Note: every value here is a machine-learned estimate of the named method's result; none was calculated or measured. Some random noise has been added.

Surrogate r2SCAN predicts the interface segregation energy for the S_i defect at an interface site in the Au2Ga/Si(001) stack (remark: an idealized interface) to be about -1.70 eV.
The interfacial work of separation (both surfaces relaxed, impurity retained by the one that binds it more strongly) obtained with surrogate r2SCAN for a film of Hf(0001) on ZrO2(210) (polar orthorhombic hafnia structure) with Mg at 6.0 atoms per nm² at the interface (remark: not checked against measurements) is 1.7 J/m2.
Turning to the Cd(0001)/B-ended ZrB2(0001) (aluminium diboride structure) stack with Mg at a dose of 9.6e14 cm^-2 between the layers (remark: this method has passed no lab check, and failed one on pairs that react), the surrogate r2SCAN+rVV10 relaxed interfacial work of separation amounts to 2.0 J/m2.
In the surrogate HSE06 description of the first-neighbour pair formed by an extra Cr atom between lattice sites and Na at a site normally held by Ge in quartz-type GeO2, the binding energy (drop in energy from two distant neutral defects to one neutral pair) is 8.68 eV.
For the nearest-neighbour configuration of substitutional Ge on the W site and an extra Li atom between lattice sites in bulk 2H-WS2 (remark: all defects neutral), the defect-defect binding energy expected from surrogate HSE06 is about 1.34 eV.
